Crystal	Symmetry	Case	Theory	Remark	Result
Br2In2O5Ra3	R-3c, rhombohedral	interstitial O, at the chemical potential limit most favorable to the defect	ML-r2SCAN with HSE06 band edges	further charges may be stable	formation energy with Fermi level in mid gap 1.5 eV
AsBe2P3Sn2	C2, monoclinic	Cl at an interstitial site	an ML model of the study of a defect (r2SCAN, against HSE06's band edges)	further charges may be stable	defect's formation energy in mid-gap, under the growth that favours it 4.0 eV
Ba3Sr3Sb2N2	P63/mmc	Ba vacancy, in the growth that favours it most	ML-r2SCAN+rVV10 with HSE06 band edges	further charges may be stable	formation energy with Fermi level in mid gap 1.4 eV
ordered Cd0.75Mg0.25S	P-43m, cubic	Cd on the Mg site, at the chemical potential limit most favorable to the defect	ML-r2SCAN+rVV10 with HSE06 band edges	further charges may be stable	formation energy with Fermi level in mid gap 0.0 eV